According to ML-HSE06, a (010)-oriented monoclinic BNO4 surface (Cc) (from the bulk band edges) has an ionization potential (IP) of 9.92 eV.
At the ML-HSE06 level, a (101)-oriented triclinic Sr2AtO6H surface (P1) (from the bulk band edges) shows an ionization potential (IP) of 6.44 eV.
At the ML-r2SCAN level, the (010) surface of In2ZnSiSeS3 (Cm) (from the bulk band edges) shows an ionization potential (IP) of 5.33 eV.
According to ML-HSE06, the (110) surface of Hf15Ti5Te3WO52 (P-1) (from the bulk band edges) has an ionization potential (IP) of 7.91 eV.
At the ML-r2SCAN level, a (110)-oriented orthorhombic Na2Ca2FeH8 surface (Pbam) (from the bulk band edges) shows an ionization potential (IP) of 3.08 eV.
At the ML-r2SCAN level, a (10-11)-oriented rhombohedral AgMgF3 surface (R-3c) (from the bulk band edges) shows an ionization potential (IP) of 6.88 eV.
At the ML-HSE06 level, a (10-10)-oriented trigonal BaZn2F6 surface (P-31m) (from the bulk band edges) shows an ionization potential (IP) of 8.96 eV.
According to ML-r2SCAN, the (100) surface of Tb2Tl2Pt2S7O (Pna21) (from the bulk band edges) (remark: 4f levels left out) has an ionization potential (IP) of 5.29 eV.
According to ML-HSE06, a (111)-oriented monoclinic K2NpTe3 surface (C2/m) (from the bulk band edges) has an ionization potential (IP) of 4.73 eV.
At the ML-HSE06 level, a (001)-oriented tetragonal Ba2ZnO2Cl2 surface (I4/mmm) (from the bulk band edges) shows an ionization potential (IP) of 5.60 eV.
At the ML-HSE06 level, a (011)-oriented monoclinic ZrO2 surface (P21/c) (from the bulk band edges) shows an ionization potential (IP) of 7.69 eV.
According to ML-HSE06, a (001)-oriented monoclinic Mg2Ga6FeSe8S4 surface (P21) (from the bulk band edges) has an ionization potential (IP) of 6.68 eV.
According to ML-HSE06, the (001) surface of (CF4)(NOF3) (P1) (from the bulk band edges) has an ionization potential (IP) of 10.50 eV.
At the ML-HSE06 level, a (041)-oriented orthorhombic ScAsS4 surface (Cmcm) (from the bulk band edges) shows an ionization potential (IP) of 6.92 eV.
At the ML-HSE06 level, a (01-12)-oriented rhombohedral Fe2S3 surface (R-3c) (from the bulk band edges) shows an ionization potential (IP) of 6.21 eV.
At the ML-HSE06 level, a (001)-oriented monoclinic Gd3ONSe2 surface (C2/m) (from the bulk band edges) shows an ionization potential (IP) of 6.13 eV.